Surrogate-model predictions

[ML-estimated r2SCAN+rVV10] rutile IrO2(101) on trigonal TiS2(0001) (remark: this method failed a lab check: work of separation): ideal work of separation = 0.41 J m-2
[ML-estimated r2SCAN+rVV10] P63/mmc Cr2AlC(0001) on Pnma GeS(100) (remark: this method failed a lab check: work of separation): ideal work of separation = 2.66 J m-2
[ML-estimated r2SCAN+rVV10] Fm-3m Ni(100) on Pm-3m YZn(110): ideal work of separation = 3.96 J m-2
[ML-estimated r2SCAN+rVV10] Pmmn RuB2(100) on P-4m2 CdZnTe2(112) [zincblende (110)] (remark: this method failed a lab check: work of separation): ideal work of separation = 1.22 J m-2
[ML-estimated r2SCAN+rVV10] hexagonal V2AlC(0001) on cubic MgAl2O4(111) (remark: this method failed a lab check: work of separation): ideal work of separation = 3.07 J m-2
[ML-estimated r2SCAN+rVV10] bcc W(110) on D0a TaNi3(010): ideal work of separation = 5.32 J m-2
[ML-estimated r2SCAN+rVV10] cubic DyH2(110) on cubic CaS(100) (remark: this method failed a lab check: work of separation): ideal work of separation = 0.55 J m-2
[ML-estimated r2SCAN+rVV10] rhombohedral NaRhO2(0001) on rhombohedral LaAlO3(0001): ideal work of separation = 1.49 J m-2